1. GeFe4CrO8 (C2/m): ML-r2SCAN+U energy distance to the next-lowest conduction band with the same spin orientation 0.05 eV